# Machine-learning estimates for materials that may not exist (not simulated directly)

At the ML-r2SCAN level, Cu at infinite dilution in iron (Fe) (space group P6/mmm) shows a heat of solution ΔH_sol from the pure element of 0.50 eV.
At the ML-HSE06 level, a (10-14) slab of Mn8SiGe7O32 (space group R3m) (from the bulk band edges) shows an E_vac − E_VBM of 8.64 eV.
According to ML-r2SCAN, Ba2CaAs2O6 (space group R-3m) has a hole effective mass m_p* of 2.35 m_0.
According to ML-HSE06, SnPbK2Cl6 (space group R3) has a predicted band gap E_g of 3.70 eV.
At the ML-r2SCAN+rVV10 level, MnEuS2 (space group C2/m) shows a predicted band gap E_g of 0.06 eV.
At the ML-r2SCAN level, a (100) slab of rubidium barium phosphate (RbBaPO4) (space group Pnma) (from the bulk band edges) shows an E_vac − E_VBM of 4.77 eV.
According to an ML model of the study of adsorption in HSE06 (starting from r2SCAN+rVV10's structures), a (11-20) slab of MgLa2N (space group R3m) has an energy of hydrogen adsorption with the Heyd–Scuseria–Ernzerhof (HSE06) functional of -0.91 eV.
According to ML-r2SCAN+rVV10 with HSE06 band edges, a film of cubic Rb2O(100) on rhombohedral Bi2GeTe4(0001) has a hole barrier from Rb2O into Bi2GeTe4 of 0.23 eV.
At the ML-r2SCAN+rVV10 level, the rhombohedral Bi2Te2S(0001)/rhombohedral NaLuS2(10-14) interface (remark: this method failed a lab check) shows an interface separation energy of 0.33 J/m2.
According to ML-r2SCAN+rVV10, P63/m Nb3Te4(11-20) on Pm-3m LaAlO3(110) (remark: this method failed a lab check) has an interface separation energy of 0.73 J/m2.
At the ML-r2SCAN level, amorphous Si49La45In6 oxide (remark: a learned potential made the glass) shows a form. energy of -3.29 eV per atom.
According to ML-r2SCAN, PtHfZr2Sb2 (space group I-42d) has an ε_s of 22.0.